Compound	Symmetry	Theory	Resistivity at 300 K [μΩ cm]
cubic Rh₇Ba₄Sb₆	Im3̄m, no. 229	ML-r2SCAN	101
trigonal Bi₂Cu₃Li₃Ba₂P₂	P31m, no. 157	ML-r2SCAN	40.9
Y2Mg3B3C2	Cmcm	ML-r2SCAN	19.0
hexagonal Ru₆FeIn₂Mn₂Mg	P6̄2m, no. 189	ML-PBEsol	60
tetragonal MoMg₅	P4/mmm, no. 123	ML-PBEsol	13.2
hexagonal Cu₄NiSr	P6̄m2, no. 187	ML-r2SCAN	9.7
triclinic Ga₄In₃Zn₉Mg₂Li	P1, no. 1	ML-r2SCAN	21.1
SrCu2In	Fm-3m	ML-r2SCAN	30.2
orthorhombic In₂ZnSbAs	Pmmn, no. 59	ML-PBEsol	42.2
orthorhombic Al₁₀Ga₃ZnHfLa	Amm2, no. 38	ML-r2SCAN	20.2
tetragonal Li₃Mg₂Zn₈Ge₁₂Ir₅	I4/mcm, no. 140	ML-PBEsol+SOC	82
tetragonal BNi₂Sb₂	P4/nmm, no. 129	ML-r2SCAN	20.2
hexagonal Ta₅C₄N	P6₃/mmc, no. 194	ML-r2SCAN	45.8
trigonal Pd₂Fe₂VMn₂Se₁₄	P3̄m1, no. 164	ML-PBEsol	111
hexagonal Rh₃GdB₂	P6/mmm, no. 191	ML-PBEsol	29.9
Fe2H	I4/mcm	ML-PBEsol	11.9
tetragonal Pb₂In₂Ba	P4/nmm, no. 129	ML-r2SCAN	38.6
trigonal Al₄ZrC₄	P3̄m1, no. 164	ML-PBEsol+SOC	76
orthorhombic Zr₁₄HfSc	Amm2, no. 38	ML-r2SCAN	80
hexagonal Zn₄ZrSr	P6/mmm, no. 191	ML-r2SCAN	40.3
cubic WTi₅Zr₃N₉	F4̄3m, no. 216	ML-r2SCAN	54
Ba11Sr4ZnSn5	P63/mmc	ML-r2SCAN	207
orthorhombic Mn₆Y₃BaSi₃N₇	Cmme, no. 67	ML-r2SCAN	109
TaMo2C2	Cmc21	ML-r2SCAN	49
cubic In₂Rh	Fm3̄m, no. 225	ML-r2SCAN	8.5
orthorhombic Al₃V (vanadium trialuminide)	Pmmm, no. 47	ML-PBEsol	34.8
rhombohedral Mn₄Si₃	R3̄, no. 148	ML-r2SCAN	90
orthorhombic InMg₂	Pmmn, no. 59	ML-PBEsol	10.3
orthorhombic GaCu₂Ni₃	C222₁, no. 20	ML-r2SCAN	7.2
LaCoGe	C2/m	ML-r2SCAN	118
orthorhombic Ni₉Al₂Y₂LaSr	Amm2, no. 38	ML-PBEsol	42.8
tetragonal Fe₂In₅Yb₂Ge₅	P4/mmm, no. 123	ML-PBEsol+SOC	78